Machine-learning estimates, not calculations

When the Al–N complex ($\mathrm{Al_{Si}}$–$\mathrm{N_{C}}$) in 4H-silicon carbide (space group P6$_{3}$mc) is calculated with ML-predicted HSE06 hybrid DFT, the binding energy E$_{b}$ ($\mathrm{Al_{Si}}$′ + $\mathrm{N_{C}}^{•}$ ⇌ ($\mathrm{Al_{Si}}$–$\mathrm{N_{C}}$)$^{×}$, positive means attraction) is 0.96 eV.
We ran ML-predicted HSE06 hybrid DFT on the Sn–N complex ($\mathrm{Sn_{Hf}}$–$\mathrm{N_{i}}$) in monoclinic hafnium oxide (space group P2$_{1}$/c) and found that its binding energy E$_{b}$ ($\mathrm{Sn_{Hf}}$′′ + $\mathrm{N_{i}}$′′′ ⇌ ($\mathrm{Sn_{Hf}}$–$\mathrm{N_{i}}$)′′′′′, positive means attraction) is -0.76 eV.
When Re on Ga's site next to interstitial F in InGaZnO4 (space group P2/m) (an ordered alloy) is calculated with ML-predicted HSE06 hybrid DFT, the binding energy E$_{b}$ ($\mathrm{Re_{Ga}}^{•}$ + $\mathrm{F_{i}}$′ ⇌ ($\mathrm{Re_{Ga}}$–$\mathrm{F_{i}}$)$^{×}$, positive means attraction) is 0.72 eV.
When the Co–Cr complex ($\mathrm{Co_{i}}$–$\mathrm{Cr_{i}}$) in diamond cubic silicon (space group Fd$\bar{3}$m) is calculated with estimated HSE06 hybrid DFT, the binding energy E$_{b}$ ($\mathrm{Co_{i}}^{•}$ + $\mathrm{Cr_{i}}^{•}$ ⇌ ($\mathrm{Co_{i}}$–$\mathrm{Cr_{i}}$)$^{••}$, positive means attraction) is -0.09 eV.